CoIr electrode on a-ZrO$_{2}$
functional: ML-r2SCAN
remark: a learned potential made the glass
unrelaxed interfacial separation energy per unit area: 2.1 J m-2